{"compound": "Zn(0001)/SnO2(101)", "method": "ML-r2SCAN+rVV10", "remark": "this method failed a lab check", "work of separation [J m⁻²]": 1.15}